Estimated by a model fitted to DFT

## monoclinic ZrO2 (P21/c), single K interstitial with Ni at an interstitial site as its nearest neighbour
ML-estimated HSE06 results
remark: shallow levels aren't counted
transition level above valence band (+4/+3): 0.62 eV

## β-Ga2O3, nearest-neighbor pair of a S_O substitution and Mo substituting for Ga
surrogate HSE06 results
neutral-state association energy: 0.06 eV

## m-hafnia, complex formed by a Zr atom occupying a Hf lattice site and interstitial vanadium
surrogate hybrid DFT (HSE06) results
E$_{bind}$ (neutral defects, energy cost of separating the pair): 0.12 eV

## wurtzite GaN, nearest-neighbor pair of Nb at a Ga site and Be on the Ga site
surrogate HSE06 results
binding energy with pair and constituents neutral: 2.94 eV

## theta-Al2O3 (C2/m), Ag on Al's site next to interstitial Li
estimated HSE06 results
binding energy for all-neutral constituents: 6.21 eV

## wurtzite AlN, K_Al-Mn_Al pair
ML-predicted HSE06 results
energy released by the reaction K_Al(0) + Mn_Al(+1) → K_Al–Mn_Al(+1): 1.03 eV

## rutile TiO2, complex of a F_i interstitial and a Fe_i interstitial
estimated HSE06 results
binding energy (positive if they attract) (Fermi level at the host's own trapped hole's level): 0.1 eV

## 4H-carborundum (P6_3mc), complex formed by P at the C position and vanadium in an interstitial position
ML-DFT-HSE06 results
remark: shallow levels aren't counted
transition level above valence band (+4/+3): 0.18 eV

## wurtzite ZnO, complex of the C-on-Zn substitution and a vacancy on the O sublattice at nearest-neighbour separation
ML-estimated HSE06 results
fixed-charge binding energy for C_Zn(0) + v_O(0) → C_Zn–v_O(0): 0.91 eV

## BN (P63/mmc), I migration by the interstitial mechanism, hexagonal, charge +3
surrogate r2SCAN results
migration enthalpy: 0.72 eV

## CaF2, Ni_Ca–V_Ca pair [-2], fluorite-type
ML-predicted r2SCAN results
migration energy: 1.85 eV

## zinc-blende GaAs (F-43m), nearest-neighbour configuration of the C-on-Ga substitution and F substituting for As
ML-predicted HSE06 results
binding energy of the complex formed via C_Ga(+1) + F_As(+2) → C_Ga–F_As(+3): 0.53 eV